None of the values below was calculated or measured; each is a machine-learned estimate of what the named method would yield. Some random noise has been added.

Estimated r2SCAN meta-GGA | Ag(111) on OsO₂(101) (rutile structure) with B at a coverage of 0.62 ML where the two meet (remark: not checked against measurements) | relaxed separation energy per unit area | 0.5 J/m2
Our estimated r²SCAN+rVV10 estimate of the relaxed work of adhesion for GeO₂(110) (rutile structure) coated with Cr(110), with 0.50 ML of O at the boundary (remark: this method failed a lab check: a work of adhesion's change between two substrates) is 1.08 J/m2.
The value we adopt for the estimated r2SCAN meta-GGA segregation energy (best interface site versus semiconductor bulk, negative values favour pile-up) of one W atom in an interstitial position placed at the Lu₅Si₃ (relaxed from COD 7222809)-on-Ge(100) interface (remark: an idealized interface) is -3.3 eV.
Estimated interfacial work of separation (both surfaces relaxed, impurity retained by the one that binds it more strongly) for Cu(001) bonded to B-terminated TaB₂(0001) (aluminium diboride structure) with Ti at an areal density of 11.4 nm^-2 in between (remark: this method has passed no lab check, and failed one on pairs that react) (estimated r²SCAN+rVV10): about 4.56 J/m2.
Entry for Se occupying one Ge site in the interfacial region of Bi/Ge(111) (remark: an idealized interface): estimated r2SCAN meta-GGA interfacial segregation energy (energy at the preferred interface site, taking the semiconductor interior as zero) = about -1.82 eV.
For the Zn interstitial trapped by the Al3V complex in germanium (Ge), the attachment energy (one extra neutral interstitial joining a neutral cluster, positive if bound) expected from estimated HSE06 hybrid DFT is 2.9 eV.
[estimated HSE06 hybrid DFT] The pair binding energy for neutral pair from neutral constituents (energy released on pairing) for interstitial Al next to interstitial Cr in rhombohedral LaAlO3 (R-3c) is about 1.8 eV.
Method: estimated HSE06 hybrid DFT; property: complex binding energy (energy released on pairing) for neutral defects; structure: interstitial C next to interstitial Pd in diamond cubic Si (Fd-3m); value: about 1.2 eV.
The short answer is that the estimated HSE06 hybrid DFT interstitial trapping energy for an interstitial S atom bound to the vacancy-dopant cluster MgV in diamond cubic Si (Fd-3m) (remark: all defects neutral) is 4.67 eV.
In estimated HSE06 hybrid DFT, the capture energy (drop in energy on adding one neutral interstitial to the neutral cluster) associated with Zr at an interstitial site bound to the vacancy-dopant cluster AsV in diamond cubic Si (Fd-3m) is about 3.0 eV.
The estimated HSE06 hybrid DFT prediction for the pair binding energy for neutral pair from neutral constituents (energy released on pairing) of the Zr$_\text{i}$-Zr$_\text{i}$ associate in θ-Al$_{2}$O$_{3}$ is 0.1 eV.
Modelling Al₂O₃(100) (β-gallia structure) coated with Sn(100), with Cl at a dose of 8.2e14 cm^-2 at the boundary (remark: this method failed a lab check: a work of adhesion's change between two substrates) with estimated r²SCAN+rVV10, one finds that the interfacial work of separation (both surfaces relaxed, impurity retained by the one that binds it more strongly) is 0.3 J/m2.
Estimated r²SCAN+rVV10 predicts the separation energy per unit area (after relaxation, impurity kept on the side that minimizes the energy) for TiN(001) on TiO₂(100) (rutile structure) with 13.6 atoms of C per square nanometre between them (remark: this method failed a lab check: a work of adhesion's change between two substrates) to be 0.4 J/m2.
